Estimated by a model fitted to DFT

According to ML-estimated HSE06, the W_Hf-V_Zr pair in HfZrO4 (Pc) (an ordered alloy) has a reaction energy gain for W_Hf(-4) + v_Zr(-4) → W_Hf–v_Zr(-8) of -1.33 eV.
At the estimated HSE06 level, one Li atom in an interstitial position and the V_O defect on neighbouring sites in cuprite Cu2O shows a binding energy (positive if they attract) (v_O(0) + Li_i(+1) → v_O–Li_i(+1)) of 0.24 eV.
According to ML-HSE06, Hf replacing an O atom next to Re on the Hf site in polar orthorhombic HfO2 (remark: shallow levels aren't counted) has a location of ε(+3/+2) above the valence band edge of 3.3 eV.
According to ML-predicted HSE06, a nearest-neighbor pair of substitutional F on the O sublattice and Ag replacing an Al atom in alpha-Al2O3 (R-3c) has a binding energy (positive if they attract) (between neutral defects) of 7.89 eV.